Calculated results with some random noise added

theta-Al2O3, gallium replacing an aluminum atom paired with a V_Al vacancy | approximate HSE06 | -1/-2 level, VBM-referenced 1.41 eV
wurtzite GaN, Zn on Ga's site next to a vacancy of N | approximate HSE06 | binding energy with pair and constituents neutral 3.53 eV
α-quartz SiO2, nitrogen substituting for oxygen beside boron replacing a silicon atom | approximate HSE06 | ε(0/-1) above the valence band maximum 3.74 eV
monoclinic HfO2, substitutional C on the O sublattice paired with Sn replacing a Hf atom | approximate HSE06 (remark: some electrons of C_O–Sn_Hf(-4) may be the host's own) | ε(-2/-4) − E_V 5.44 eV
In2O3 (Ia-3), Fe on interstitial sites in charge state +3, bixbyite, unpaired electrons: 5 | approximate r2SCAN | migration barrier (in all three dimensions) 0.87 eV
silicon, Sn-on-Si substitution in the first coordination shell of one N atom in an interstitial position | approximate HSE06 | transition level for 0/-1 relative to the VBM 0.68 eV
β-Ga2O3 (C2/m), 1NN complex of the In_Ga substitutional defect with the N_O substitutional defect | approximate HSE06 (remark: In_Ga–N_O(+4) can rearrange into a lower defect; In_Ga–N_O(+4) has rearranged away from the named sites; In_Ga–N_O(+4) may not be converged; the host may rearrange around In_Ga–N_O(+4)) | pair binding energy at total charge +4 -1.3 eV
baddeleyite (ZrO2), nearest-neighbor pair of a Ti_Zr substitution and a nitrogen atom occupying an oxygen site | approximate HSE06 (remark: N_O–Ti_Zr(+5) may not be converged) | energy of the +5/+4 transition above the valence band top 1.29 eV